# Approximate values from a learned model

formula & symmetry & system & method & remark & result \\
\hline
Mg6Mn2In6Te11As3 & P21/c & - & ML-r2SCAN+rVV10 & - & bulk modulus 40 GPa \\
HgIn$_4$Te$_7$ & P1, No. 1 & - & ML-HSEsol & - & electronic permittivity 9 \\
La$_3$Si$_5$ & Cmcm, No. 63 & - & ML-HSE06 & - & estimated band gap 0.0 eV \\
melt-quenched amorphous Sn$_{14.7}$Ge$_{11}$Si$_{7.7}$O$_{66.7}$ & - & - & ML-r2SCAN with HSE06's shift & a learned potential made the glass; this method failed a lab check & estimated Tauc gap 3.3 eV \\
ScZn12 on Si(001), with segregated Se & - & - & ML-r2SCAN with HSE06 band edges & this method failed a lab check & electron barrier 0.3 eV \\
YGa$_2$ contact on GaAs(001) & - & - & ML-r2SCAN & - & interface energy 0.2 J/m² \\
Sc$_3$Au/a-HfO$_2$ interface & - & - & ML-r2SCAN & a learned potential made the glass & unrelaxed work of separation 3.9 J/m² \\
BiTaO$_4$ & Pnna, No. 52 & Hf$_\text{Ta}$ defect & an ML model of the study of a defect (r2SCAN, against HSE06's band edges) & further charges may be stable & defect's formation energy in mid-gap, under the growth that favours it -0.2 eV \\
Cr$_4$Sn$_3$TeO$_{13}$(11-20) surface & R3m, No. 160 & - & ML-r2SCAN & - & ionization energy 5.5 eV \\
WCo$_5$Ga$_4$ & P4/mmm, No. 123 & - & ML-r2SCAN & - & plasma frequency 3.7 eV \\
cubic ScS(100)/tetragonal CaHCl(001) & - & - & ML-r2SCAN+rVV10 with HSE06 band edges & this method failed a lab check & electron barrier 0.5 eV \\
AgPbGeS4 & Imma & - & ML-r2SCAN & - & bulk modulus 66 GPa \\
Lu$_2$MgNiO$_6$ & P2$_1$/c, No. 14 & - & ML-r2SCAN+U & - & shear modulus 99 GPa \\
melt-quenched amorphous tin-silicon-tellurium (11 at.% Sn, 34 at.% Si and 55 at.% Te) & - & - & ML-r2SCAN & a learned potential made the glass & static dielectric constant 16 \\
melt-quenched amorphous aluminum-oxygen-hydrogen (85 at.% Al, 5 at.% O and 10 at.% H, mass density 2.188 g cm⁻³) & - & - & ML-r2SCAN+rVV10 & a learned potential made the glass & Young's modulus 92 GPa \\
C2H3KS3 & P21/c & (100) surface, from the bulk band edges & ML-r2SCAN & - & ionization energy 5.1 eV \\
SbY/a-ZrO$_2$ interface, with 4.5 O/nm² at the interface & - & - & ML-r2SCAN & a learned potential made the glass; this method failed a lab check & effective work function 3.8 eV \\
CaLaCu$_4$ & Immm, No. 71 & - & ML-r2SCAN & without LO-TO splitting & top optical phonon 206 cm-1 \\
Na$_3$TaGeO$_6$ & Pnnm, No. 58 & V$_\text{O}$ defect & ML-HSE06 & further charges may be stable & transition level above valence band (+1/0) 3.5 eV \\
Ca$_2$Co$_3$O$_8$ & P-1, No. 2 & cobalt vacancy diffusion, ion charge: 2, path: the easiest & ML-HSE06 on a learned potential's paths & - & migration barrier 1.8 eV \\
Rb2BaOs2O7 & I4/mmm & - & ML-r2SCAN & - & estimated band gap 0.7 eV \\
LiBaLaTeO6 & R3 & - & ML-r2SCAN & - & hole mass 3 m_e \\
amorphous iron-cobalt-yttrium (62 at.% Fe, 26 at.% Co and 12 at.% Y) & - & - & ML-r2SCAN & a learned potential made the glass & formation energy 0.1 eV/atom \\
melt-quenched amorphous Hf$_{31.6}$Sc$_2$O$_{66.3}$ & - & - & ML-r2SCAN & a learned potential made the glass & static dielectric constant 19 \\
ML Sb$_2$Te$_3$/NbC(100) & - & - & ML-r2SCAN+rVV10 & - & unrelaxed work of separation 0.7 J/m² \\
P63/mmc Zr(10-11) on P-4m2 Al2AsP(001) [zincblende (100)] & - & - & ML-r2SCAN+rVV10 with HSE06 band edges & this method failed a lab check & electron barrier 0.6 eV \\
Cs$_2$GaReN$_4$ & I-4, No. 82 & - & ML-r2SCAN+rVV10 & - & shear modulus 32 GPa \\
V(110) on top of Nb$_2$O$_5$(111) & - & - & ML-r2SCAN+rVV10 & this method failed a lab check & work of separation 3.2 J/m² \\
melt-quenched amorphous Si$_{25.5}$La$_{5.2}$B$_{4.2}$O$_{65.1}$ & - & - & ML-r2SCAN+rVV10 & a learned potential made the glass & Young's modulus 58 GPa \\
BaPdH$_3$(0001) surface & P6$_3$/mmc, No. 194 & - & ML-r2SCAN & - & surface energy 0.5 J/m2 \\
H$_3$BiTe$_2$ & Immm, No. 71 & - & ML-r2SCAN+rVV10 & - & shear modulus 11 GPa \\
Zn$_2$OSe(1 1 0) surface & P4$_1$2$_1$2, No. 92 & from the bulk band edges & ML-r2SCAN+rVV10 & - & ionization energy 6.0 eV \\